Properties predicted by machine learning.

According to ML-r2SCAN with HSE06 band edges, P vacancy in GaAlP2 [Pmc21] (in the growth that favours it most) (remark: further charges may be stable) has a formation energy with the Fermi level at midgap of 2.93 eV. According to ML-r2SCAN+rVV10 with HSE06 band edges, Mg on the Ca site (MgCa) in Mg2HgCaSe4 [I-42m] (in the growth limit that most favours this defect) (remark: further charges may be stable) has a formation energy with the Fermi level at midgap of -0.01 eV. At the ML-r2SCAN+rVV10 with HSE06 band edges level, substitutional Sb on the P site (SbP) in Zn2InPN4 [Pmn2_1] (in the growth limit that most favours this defect) (remark: further charges may be stable) shows a formation energy with the Fermi level at midgap of 2.47 eV. According to ML-r2SCAN with HSE06 band edges, substitutional Mn on the Ga site (MnGa) in ordered GaAs0.5P0.5 [P-4m2] (in the growth limit that most favours this defect) (remark: further charges may be stable) has a formation energy with the Fermi level at midgap of 0.39 eV.